At the ML-r²SCAN+rVV10 level, Fd3̄m LuIr₂(110) on top of Fddd Sc₂S₃(001) (remark: this method failed a lab check) shows a work of interfacial separation of 2.02 J/m2. According to ML-r²SCAN+rVV10, P3̄m1 ZrSe₂(0001) on top of Pm3̄m Ca₃PN(100), fit 3 (remark: this method failed a lab check) has a work of interfacial separation of 0.91 J/m2. At the ML-r²SCAN+rVV10 level, P6₃/mmc Nd(0001) on top of R3̄m Bi₂S₂Se(0001) (remark: this method failed a lab check) shows a work of interfacial separation of 2.55 J/m2. At the ML-r²SCAN+rVV10 level, I4₁md TaP(001) on top of Pnma YCuS₂(100) (remark: this method failed a lab check) shows a work of interfacial separation of 2.30 J/m2. At the ML-r²SCAN+rVV10 level, Fm3̄m Mg₂Si(110) on top of P6₃mc AlN(0001)A (remark: this method failed a lab check) shows a work of interfacial separation of 2.34 J/m2. According to ML-r²SCAN+rVV10, P4/mbm Nb₃Si₂(110) on top of P4₁2₁2 SiO₂(100) (remark: this method failed a lab check) has a work of interfacial separation of 3.00 J/m2. At the ML-r²SCAN+rVV10 level, P3₁21 GaPO₄(0001) on top of P6̄2m CaAgAs(101̄0) (remark: this method failed a lab check) shows a work of interfacial separation of 2.26 J/m2. At the ML-r²SCAN+rVV10 level, Fm3̄m CaS(100) on top of I4₁md NbP(001) (remark: this method failed a lab check) shows a work of interfacial separation of 1.65 J/m2. According to ML-r²SCAN+rVV10, Fm3̄m ZrN(100) on top of I4/mcm Ta₂Si(112), fit 2 (remark: this method failed a lab check) has a work of interfacial separation of 2.86 J/m2. At the ML-r²SCAN+rVV10 level, Fm-3m LiCl(100) on P3121 Te(10-10) (remark: this method failed a lab check) shows a work of interfacial separation of 0.21 J/m2. According to ML-r²SCAN+rVV10, Pm3̄m TbHg(100) on top of Pm3̄m SrTiO₃(110) (remark: this method failed a lab check) has a work of interfacial separation of 2.76 J/m2. According to ML-r²SCAN+rVV10, R3̄m Cs₂O(0001) on top of Fm3̄m HfO₂(111) (remark: this method failed a lab check) has a work of interfacial separation of 0.28 J/m2. According to ML-r²SCAN+rVV10, R-3m CuCrO2(1-102) on P-3m1 La2O3(0001), fit 3 (remark: this method failed a lab check) has a work of interfacial separation of 1.37 J/m2. At the ML-r²SCAN+rVV10 level, P6/mmm NbAu₂(101̄0) on top of Pnnm CuSe₂(101) (remark: this method failed a lab check) shows a work of interfacial separation of 3.51 J/m2. According to ML-r²SCAN+rVV10, P6₃/mcm Ti₅Si₃(101̄0) on top of Ia3̄ Ho₂O₃(110) (remark: this method failed a lab check) has a work of interfacial separation of 2.19 J/m2. According to ML-r²SCAN+rVV10, Pm3̄n Mo₃Ga(110) on top of P4₂/mnm MoO₂(101), fit 2 (remark: this method failed a lab check) has a work of interfacial separation of 3.79 J/m2. At the ML-r²SCAN+rVV10 level, I-42d CuPN2(100) on P63/mmc BN(0001) (remark: this method failed a lab check) shows a work of interfacial separation of 0.31 J/m2. According to ML-r²SCAN+rVV10, Pnma MoO3(100) on P3121 BaZnO2(01-12) (remark: this method failed a lab check) has a work of interfacial separation of 0.72 J/m2. At the ML-r²SCAN+rVV10 level, Fm3̄m Pt(100) on top of Fd3̄m LiZn(100) (remark: this method failed a lab check) shows a work of interfacial separation of 4.05 J/m2. At the ML-r²SCAN+rVV10 level, I4̄2d CdGeAs₂(110) on top of Fm3̄m TiC(100) (remark: this method failed a lab check) shows a work of interfacial separation of 1.08 J/m2. At the ML-r²SCAN+rVV10 level, R3m NiS(10-11) on P-4m2 CdZnTe2(100) [zincblende (110)], fit 2 (remark: this method failed a lab check) shows a work of interfacial separation of 0.52 J/m2. According to ML-r²SCAN+rVV10, I4/m Ti₅Te₄(110) on top of R3̄ MgPdF₆(0001) (remark: this method failed a lab check) has a work of interfacial separation of 3.85 J/m2. According to ML-r²SCAN+rVV10, P4/nmm LaSF(001) on R-3m SmSI(0001) (remark: this method failed a lab check) has a work of interfacial separation of 0.22 J/m2. At the ML-r²SCAN+rVV10 level, C2/m Hf2Te(100) on P63mc AlN(10-10) (remark: this method failed a lab check) shows a work of interfacial separation of 1.63 J/m2. According to ML-r²SCAN+rVV10, P3̄1c Ti₃O(0001) on top of R3̄m Ba₂NF(101̄4) (remark: this method failed a lab check) has a work of interfacial separation of 1.99 J/m2. According to ML-r²SCAN+rVV10, Cmcm CaTi₂O₄(001) on top of I4/mmm Ba₂ZrO₄(001) (remark: this method failed a lab check) has a work of interfacial separation of 1.47 J/m2. At the ML-r²SCAN+rVV10 level, Pm3̄n Nb₃Ge(110) on top of P4₂/nmc ZrO₂(001) (remark: this method failed a lab check) shows a work of interfacial separation of 2.60 J/m2. According to ML-r²SCAN+rVV10, P3̄m1 CaMg₂As₂(0001) on top of Fm3̄m Cu(111), fit 2 (remark: this method failed a lab check) has a work of interfacial separation of 1.58 J/m2. At the ML-r²SCAN+rVV10 level, Cmmm Ta5B6(111) on Fm-3m ZrSi(100) (remark: this method failed a lab check) shows a work of interfacial separation of 3.17 J/m2. At the ML-r²SCAN+rVV10 level, P6₃/mmc Os(101̄1) on top of P6₃/mmc SrCuAs(101̄0) (remark: this method failed a lab check) shows a work of interfacial separation of 2.44 J/m2. At the ML-r²SCAN+rVV10 level, I4/mmm NbPd₃(101) on top of I4̄3d Y₂C₃(100) (remark: this method failed a lab check) shows a work of interfacial separation of 3.24 J/m2. According to ML-r²SCAN+rVV10, P4̄3m Cu₃VSe₄(110) on top of Pm3̄m LuMg(111), fit 3 (remark: this method failed a lab check) has a work of interfacial separation of 2.42 J/m2.